Surrogate-model predictions

crystal; space group; case; method; remark; thermodynamic charge transition level (+1/0) from the valence band [eV]
ZrSiO4; I41/amd; La on the Zr site beside K on the Zr site; ML-HSE06; shallow levels aren't counted; 0.41